Machine-learning estimates, not calculations

With estimated r2SCAN meta-GGA, we obtain for diffusion of interstitial ruthenium in cubic silicon carbide (SiC) (space group No. 216) (3C, q = 0) a migration barrier of 2.14 eV.
With ML-predicted HSE06 hybrid DFT, we obtain for Ca on Hf's site next to interstitial Cr in monoclinic HfO2 (space group P21/c) a binding energy of the complex (neutral pair from neutral constituents, energy cost of separating the pair) of 5.62 eV.
Calculations on P_Ge–Li_i in germanium (Ge) with estimated HSE06 hybrid DFT yield a binding energy of the complex ((P_Ge-Li_i)^2+ from P_Ge^+ + Li_i^+, energy cost of separating the pair) of -0.38 eV.
With ML-HSE06 hybrid DFT, we obtain for F_N–N_i in gallium nitride (GaN) (remark: shallow levels aren't counted) a (+/−) transition level above the valence band of 3.08 eV.
With ML-predicted r2SCAN meta-GGA, we obtain for diffusion of the Si_O-V_O complex in monoclinic alumina (Al2O3) (space group No. 12) (θ-phase, q = +2) a migration barrier of 2.58 eV.
With ML-estimated HSE06 hybrid DFT, we obtain for Ag_Ge–Cu_Ge in hexagonal germanium dioxide (remark: shallow levels aren't counted) a (0/−) acceptor level above the valence band of 1.72 eV.
Calculations on Sr_Si–V_O in α-quartz silica (space group No. 154) with estimated HSE06 hybrid DFT (remark: shallow levels aren't counted) yield a (0/−) acceptor level below the conduction band of 3.03 eV.